Neural-network predictions for possibly hypothetical materials.

[ML-DFT-r2SCAN] AuIn18La4Pd7Sr10 (R-3m): bare plasma frequency ω_pl = 2.3 eV